At the ML-r2SCAN meta-GGA level, V3Fe3Sn4 intermetallic (P3m1) shows a lowest plasmon frequency of 16.6 eV.